ML estimates

At the ML-r2SCAN with HSE06 band edges level, an aluminum-for-tin substitution (AlSn) in RbSn2P3O12 (R-3) (defect formation energy minimized over growth conditions) (remark: further charges may be stable) shows a formation energy with Fermi level in mid gap of 0.54 eV.
According to ML-r2SCAN+rVV10, amorphous Ga2O3–SiO2–ZnO (40.8 mol% Ga2O3, 31 mol% SiO2, 28.2 mol% ZnO) (remark: a learned potential made the glass) has a formation energy of -2.17 eV/atom.
At the ML-DFT (r2SCAN) level, the Rh-Ti-Al compound Rh2TiAl (I4/mmm) shows an estimated band gap of 0.00 eV.
According to ML-r2SCAN+rVV10, Cs5SnBiP2 (P21/c) has an estimated band gap of 0.66 eV.
At the ML-DFT (r2SCAN) level, amorphous SiO2/HfO2 with an oxide layer of 75% V and 25% La (remark: a learned potential made the glass; this method failed a lab check; the HfO2 is largely crystalline) shows a threshold shift of -0.323 V.
At the ML-hybrid DFT (HSE06) level, Cu4Am4Rb3FrTe12 (P1) shows an estimated band gap of 0.00 eV.
According to ML-r2SCAN+rVV10 with HSE06 band edges, LiF(100) with an YGe(001) overlayer (remark: this method failed a lab check) has an electron barrier of 4.34 eV.
According to ML-HSE06 with spin–orbit coupling, the interface of InxAl1−xAs (x = 0.4375) with InxAl1−xAs (x = 0.1875), coherently strained to (110)-oriented InP (remark: this method failed a lab check) has an electron barrier from the first layer into the second of 0.23 eV.